1. RhIn8Bi2 (Cm): ML-r2SCAN meta-GGA 633 nm reflectance 72.0 %
2. tetragonal AgGa$_{3}$Rh$_{10}$Sc$_{9}$Y (P4mm): ML-r2SCAN meta-GGA 550 nm reflectance 43.2 %
3. Pd(001) on MoC(10−10) (tungsten carbide structure): ML-r2SCAN+rVV10 (remark: this method failed a lab check) work of adhesion W$_{ad}$ (at most 2γ_metal) 4.34 J m⁻²
4. GeOS (C2): ML-r2SCAN+rVV10 Debye sound velocity v$_{D}$ 2.41 km s⁻¹